Estimated by a model fitted to DFT

hexagonal TiB₂ (101̄2) deposited on orthorhombic NiSi (111)
functional: estimated r²SCAN+rVV10
interface separation energy: 4.21 J m-2

hexagonal La (0001) deposited on tetragonal TaP (103)
functional: estimated r²SCAN+rVV10
interface separation energy: 2.87 J m-2

Na (110) on a TaC (001) substrate
functional: estimated r²SCAN+rVV10
remark: this method has passed no lab check, and failed one on pairs that react
work of interfacial separation per unit area: 0.93 J m-2

orthorhombic Ir₂Si (001) deposited on L12 NbRh₃ (100)
functional: estimated r²SCAN+rVV10
interface separation energy: 4.69 J m-2

tetragonal FePt (101) deposited on tetragonal ZrO₂ (101)
functional: estimated r²SCAN+rVV10
remark: this method failed a lab check: work of separation
interface separation energy: 1.24 J m-2

tetragonal MnAl (001) deposited on tetragonal Mo₃B₂ (110)
functional: estimated r²SCAN+rVV10
interface separation energy: 5.08 J m-2

bcc Mo (110) deposited on rhombohedral Al₄C₃ (0001)
functional: estimated r²SCAN+rVV10
remark: this method failed a lab check: work of separation
interface separation energy: 2.16 J m-2

B2 TiTc (100) deposited on pyrite-type RuTe₂ (100)
functional: estimated r²SCAN+rVV10
remark: this method failed a lab check: work of separation
interface separation energy: 3 J m-2

rhombohedral Ni₃S₂ (101̄1) deposited on orthorhombic In₄Se₃ (010)
functional: estimated r²SCAN+rVV10
remark: this method failed a lab check: work of separation
interface separation energy: 0.61 J m-2

hexagonal Ti₅Si₃ (0001) deposited on orthorhombic ZrSi (001)
functional: estimated r²SCAN+rVV10
interface separation energy: 2.87 J m-2

cubic YPd₃ (111) deposited on tetragonal Ba₃In₂O₆ (001)
functional: estimated r²SCAN+rVV10
remark: this method failed a lab check: work of separation
interface separation energy: 1.41 J m-2

bcc V (110) deposited on tetragonal SrO₂ (001)
functional: estimated r²SCAN+rVV10
remark: this method failed a lab check: work of separation
interface separation energy: 6.89 J m-2